Estimates for ideal, clean interfaces

Au(001)/YVO4(100) interface / estimated r2SCAN+rVV10 (remark: this method failed a lab check: a work of adhesion's change between two substrates) / reversible work per unit area to separate the interface into two free surfaces: 0.63 J/m2
Pt3Ge(101) (I4/mcm)/ZnS(110) (F-43m) junction / estimated r2SCAN+rVV10 (remark: this method failed a lab check: work of separation) / work per unit area to separate the interface into two free surfaces: 1.07 J/m2
Fm-3m Co(100) on Ama2 Sr2SnS4(010) / estimated r2SCAN+rVV10 (remark: this method failed a lab check: work of separation) / work per unit area to separate the interface into two free surfaces: 1.36 J/m2
Na(111) (Im-3m)/Mg4Nb2O9(0001) (P-3c1) junction / estimated r2SCAN+rVV10 (remark: this method failed a lab check: work of separation) / work per unit area to separate the interface into two free surfaces: 0.9 J/m2
YbHg(110) (Pm-3m)/Rb2O(100) (Fm-3m) junction / estimated r2SCAN+rVV10 (remark: this method failed a lab check: work of separation) / work per unit area to separate the interface into two free surfaces: 0.42 J/m2
TaB2(0001) (P6/mmm)/ScPt(110) (Pm-3m) junction / estimated r2SCAN+rVV10 / work per unit area to separate the interface into two free surfaces: 3.86 J/m2
HoTl(110) (Pm-3m)/PrPt2(110) (Fd-3m) junction / estimated r2SCAN+rVV10 / work per unit area to separate the interface into two free surfaces: 2.95 J/m2
Ir2Si(001) (Pnma)/SrTl(100) (Pm-3m) junction / estimated r2SCAN+rVV10 / work per unit area to separate the interface into two free surfaces: 2.76 J/m2
CaO(100) (Fm-3m)/CaHBr(001) (P4/nmm) junction / estimated r2SCAN+rVV10 / work per unit area to separate the interface into two free surfaces: 0.26 J/m2
P6222 TaGe2(10-11) on R-3m KDyS2(0001) / estimated r2SCAN+rVV10 (remark: this method failed a lab check: work of separation) / work per unit area to separate the interface into two free surfaces: 0.34 J/m2
Al(110) (Fm-3m)/HfB12(110) (Fm-3m) junction / estimated r2SCAN+rVV10 / work per unit area to separate the interface into two free surfaces: 2.91 J/m2
CuAu3(100) (Pm-3m)/ZrO2(111) (P2_1/c) junction / estimated r2SCAN+rVV10 (remark: this method failed a lab check: work of separation) / work per unit area to separate the interface into two free surfaces: 1.06 J/m2
Fm-3m K2SnCl6(110) on I-42d CuInSe2(110) / estimated r2SCAN+rVV10 / work per unit area to separate the interface into two free surfaces: 0.25 J/m2
Tl(0001) (P6_3/mmc)/MoB2(10-14) (R-3m) junction / estimated r2SCAN+rVV10 / work per unit area to separate the interface into two free surfaces: 1.53 J/m2
ZnF2(110) (P4_2/mnm)/Ca3SiO(100) (Pnma) junction / estimated r2SCAN+rVV10 / work per unit area to separate the interface into two free surfaces: 1.74 J/m2
Pd4Se(100) (P-42_1c)/CdO(100) (Fm-3m) junction / estimated r2SCAN+rVV10 (remark: this method failed a lab check: work of separation) / work per unit area to separate the interface into two free surfaces: 1.61 J/m2
TlF(100) (Pbcm)/ZrSe3(001) (P2_1/m) junction / estimated r2SCAN+rVV10 / work per unit area to separate the interface into two free surfaces: 0.29 J/m2
I4/mcm Hf2Ge(211) on Pm-3n V3Si(100) / estimated r2SCAN+rVV10 / work per unit area to separate the interface into two free surfaces: 3.89 J/m2
P6/mmm HfB2(10-11) on R-3m Y2C(0001) / estimated r2SCAN+rVV10 / work per unit area to separate the interface into two free surfaces: 2.76 J/m2
I4/m Ba2CaWO6(001) on I-42d CdGeAs2(100) / estimated r2SCAN+rVV10 / work per unit area to separate the interface into two free surfaces: 1.28 J/m2
Ni(111) on Mo2C(110) (ζ-Fe2N structure) / estimated r2SCAN+rVV10 (remark: this method has passed no lab check, and failed one on pairs that react) / reversible work per unit area to separate the interface into two free surfaces: 3.94 J/m2
La(100) (Fm-3m)/La2Zr2O7(110) (Fd-3m) junction / estimated r2SCAN+rVV10 (remark: this method failed a lab check: work of separation) / work per unit area to separate the interface into two free surfaces: 1.48 J/m2
MoP(0001) (P-6m2)/TaSi2(0001) (P6_422) junction / estimated r2SCAN+rVV10 / work per unit area to separate the interface into two free surfaces: 5.19 J/m2
I41/amd Sn(100) on I4/mmm In(101) / estimated r2SCAN+rVV10 / work per unit area to separate the interface into two free surfaces: 1.04 J/m2
Zr(0001)/Mo2N(001) interface / estimated r2SCAN+rVV10 (remark: this method has passed no lab check, and failed one on pairs that react) / reversible work per unit area to separate the interface into two free surfaces: 4.3 J/m2
F-43m InSb(100) on Pnnm RuSb2(101) / estimated r2SCAN+rVV10 / work per unit area to separate the interface into two free surfaces: 1.45 J/m2
La(111)/Si2N2O(110) interface / estimated r2SCAN+rVV10 (remark: this method failed its lab check) / reversible work per unit area to separate the interface into two free surfaces: 2.6 J/m2
SrHg(110) (Pm-3m)/Rh(100) (Fm-3m) junction / estimated r2SCAN+rVV10 / work per unit area to separate the interface into two free surfaces: 3.04 J/m2
Hf2Ge(101) (I4/mcm)/LaMg3(100) (Fm-3m) junction / estimated r2SCAN+rVV10 / work per unit area to separate the interface into two free surfaces: 2.16 J/m2
BaZnOS(110) (Cmcm)/NiF2(100) (P4_2/mnm) junction / estimated r2SCAN+rVV10 / work per unit area to separate the interface into two free surfaces: 1.05 J/m2
P2O5(100) (Pnma)/CdAs2O6(10-10) (P-31m) junction / estimated r2SCAN+rVV10 / work per unit area to separate the interface into two free surfaces: 0.3 J/m2
Cmc21 BaZnF4(010) on Pnma Sr3GeO(100) / estimated r2SCAN+rVV10 / work per unit area to separate the interface into two free surfaces: 0.8 J/m2